Surrogate-model predictions

ML-estimated r2SCAN+rVV10 gives the CoGe2(110)/HoMg(110) interface a work of separation of 2.98 J m⁻².